At the ML-r2SCAN level, the (20-21) surface plane of bismuth telluride bromide in No. 156 shows an ionization potential of 5.9 eV. According to ML-r2SCAN, the (101) surface plane of SrCaMnO4 (strontium calcium manganese oxide) in No. 107 has an ionization potential of 4.4 eV. At the ML-r2SCAN level, the (10-1) surface plane of C9H13NO2S in No. 4 shows an ionization potential of 5.5 eV. According to ML-r2SCAN, the (100) surface plane of C15H16O2 in No. 4 has an ionization potential of 5.1 eV. At the ML-r2SCAN level, the (100) surface plane of SiOSe in No. 14 shows an ionization potential of 6.6 eV. According to ML-r2SCAN+rVV10, the (010) surface of Ca3SiB4S11 in Pbam has an ionization potential of 5.7 eV. According to ML-r2SCAN, the (100) surface plane of YAsS4 in No. 141 has an ionization potential of 6.6 eV. At the ML-r2SCAN+rVV10 level, the (010) surface of KIn2GaTe4 in I222 shows an ionization potential of 5.1 eV. According to ML-r2SCAN+rVV10, the (001) surface plane of LiOI in No. 129 has an ionization potential of 6.1 eV. At the ML-r2SCAN+rVV10 level, the (100) surface of AlInGa2P4 in Pmn21 shows an ionization potential of 5.7 eV. According to ML-r2SCAN, the (010) surface of PbSr2Ga2O7 in Cc has an ionization potential of 6.0 eV. According to ML-r2SCAN+rVV10, the (0001) surface plane of K5ScS6 (potassium scandium sulfide) in No. 156 has an ionization potential of 2.7 eV.